crystal  symmetry  system  functional  remark  result
Cd₄Cu₃La₃Mg₂Se₁₂  P2₁/c, no. 14  -  ML-r²SCAN  -  hole eff. mass 1.25 m₀
O₆PbRaSi₂  Cmcm, no. 63  -  ML-r²SCAN  -  rigidity modulus 34.0 GPa
F₂KO₂V  P2₁, no. 4  potassium-site samarium (Sm_K)  ML-r2SCAN with HSE06 band edges  further charges may be stable; 4f levels left out  E(0/+) - E_VBM 3.25 eV
PbCdO2(OH)2  P21/c  -  ML-r2SCAN+rVV10  -  E_f -1.13 eV/atom
In₂MgO₅Sr  C2/m, no. 12  indium-on-magnesium antisite (In_Mg), growth conditions giving the lowest defect formation energy  ML-r2SCAN with HSE06 band edges  further charges may be stable  defect formation energy with E_F halfway between the VBM and CBM -0.98 eV
RbYS₂ (0001) on a ZrB₁₂ (111) substrate  -  -  ML-r2SCAN+rVV10  this method failed a lab check  ideal work of separation 0.46 J m⁻²
α-Ga₂O₃ (0001) covered by CaGe₂  -  -  ML-r²SCAN  -  interfacial energy per unit area (γ_int) -2.71 J m⁻²
amorphous SiO2/HfO2 with an oxide layer of 50% Dy and 50% Sn  -  -  ML-r²SCAN  a learned potential made the glass; this method failed a lab check; the HfO2 is largely crystalline  shift in threshold voltage -0.201 V
monolayer arsenene on a ZrTe₂ electrode  -  -  ML-r2SCAN+rVV10 with HSE06 band edges  this method failed a lab check  φ_Bn 1.35 eV
Cu₂GeHgS₃Te  Cm, no. 8  copper-site magnesium (Mg_Cu)  an ML model of the study of a defect (r2SCAN, against HSE06's band edges)  further charges may be stable  defect formation enthalpy at mid-gap E_F under the growth conditions most favourable to the defect 0.56 eV
GeLa₂NiO₆  P2₁/c, no. 14  -  ML-r2SCAN+U  -  hole eff. mass 1.86 m₀
Ga₃Ni₃Si₂  Pnma, no. 62  (Ni_Si + Si_Ni) defect complex, charge: 0  ML-r²SCAN  -  antisite pair formation energy (nearby sites) 1.70 eV